Task: estimate the ML-r2SCAN meta-GGA result for YSiBO5 (P-1).
Answer: electron band mass 2.5 mₑ

Task: estimate the ML-HSE06 + SOC result for In0.25Ga0.75As0.3125Sb0.6875/In0.75Al0.25As0.5P0.5 on GaSb(001) (remark: this method failed a lab check).
Answer: ΔEv (In0.25Ga0.75As0.3125Sb0.6875 relative to In0.75Al0.25As0.5P0.5) 0.6 eV

Task: estimate the ML-r2SCAN+rVV10 result for GeTeSe glass (atomic ratio Ge:Te:Se = 38:18:44) (remark: a learned potential made the glass).
Answer: Young's modulus E 21 GPa

Q: What does ML-HSE06 + SOC give for GaAs1−xSbx (x = 0.875)/GaSb, pseudomorphic on InAs(110) (remark: this method failed a lab check)?
A: The ΔEc (GaSb relative to GaAs0.125Sb0.875) is 0.2 eV.

Q: What does ML-r2SCAN meta-GGA give for the (112) surface of Rh2HfZn (I4/mmm)?
A: The r²SCAN adsorption energy of H is -0.7 eV.

Q: What does ML-HSE06 hybrid DFT give for Fr2GeCl4 (#139)?
A: The predicted bandgap is 2.1 eV.

Task: estimate the ML-r2SCAN+rVV10 result for TlGaS3 (Cmc21).
Answer: E_form -0.5 eV/atom

Task: estimate the ML-r2SCAN meta-GGA result for Pb2ThHfS6 (P21/c).
Answer: ion-clamped dielectric constant (r²SCAN) 8